{"formula": "MoIr/AlGaAs2(001) interface", "xc": "ML-r2SCAN", "interface energy per unit area [J m⁻²]": 1.27}
{"formula": "Sc on CdS(10-10)", "xc": "ML-r2SCAN", "interface energy per unit area [J m⁻²]": -3.47}
{"formula": "Co/InGaAs2(001) interface", "xc": "ML-r2SCAN", "interface energy per unit area [J m⁻²]": 1.79}
{"formula": "NiZn on GaN(000-1)", "xc": "ML-r2SCAN", "interface energy per unit area [J m⁻²]": 1.52}